These calculated values have been blurred a little, so none is exact.

At the approximate DFT-HSE06 level, the pairing energy (positive if bound) for neutral pair from neutral constituents for a pair made of an interstitial H atom and a F dopant on an O site in sinoite (Si2N2O) (remark: the host may rearrange around F_O–H_i(0); the host may rearrange around F_O(0)) is 3.83 eV.
At the approximate DFT-HSE06 level, the pairing energy (positive if bound) for neutral pair from neutral constituents for a pair made of a Ta dopant on a Sn site and a N dopant on an O site in rutile SnO2 is 0.5 eV.
At the approximate DFT-HSE06 level, the pairing energy (positive if bound) for neutral pair from neutral constituents for a pair made of the C self-interstitial and a B dopant on a C site in 4H-SiC (P63mc) is about 2.58 eV.
For the pairing energy (positive if bound) for neutral pair from neutral constituents of a pair made of a S dopant on an As site and As on the Ga site in cubic GaAs, approximate DFT-HSE06 yields 0.9 eV.
In the approximate DFT-HSE06 description of a pair made of a Mg substitutional and a Ge substitutional in cubic diamond (C), the pairing energy (positive if bound) for neutral pair from neutral constituents is about 2.6 eV.
When a pair made of a C dopant on a Si site and a B dopant on a Ge site in zinc blende Si0.5Ge0.5 (ordered alloy) (remark: B_Ge–C_Si(-1) can rearrange into a lower defect; C_Si(0) can rearrange into a lower defect) is treated with approximate DFT-HSE06, the pairing energy (positive if bound) for neutral pair from neutral constituents is about -0.37 eV.
